crystal	symmetry	method	electron effective mass [m_e]
Ca5V3O12Cl	P63/m	ML-r2SCAN	15
Hf<sub>6</sub>SrO<sub>12</sub>	I4/m	ML-r2SCAN+U	1.9
PtAgZr<sub>2</sub>NaO<sub>6</sub>	P-1	ML-r2SCAN	1.0
RaB6S2O16	C2/c	ML-r2SCAN+rVV10	0.6
C<sub>12</sub>H<sub>14</sub>NaF<sub>6</sub>N<sub>6</sub>Sb	C2/c	ML-r2SCAN+rVV10	6
RuRbH<sub>2</sub>Cl<sub>8</sub>	P-1	ML-r2SCAN+rVV10	12
iodyl fluoride (IO<sub>2</sub>F)	Imma	ML-r2SCAN	0.8
NpCa<sub>2</sub>Na<sub>3</sub>Se<sub>6</sub>	C2/m	ML-r2SCAN+rVV10	4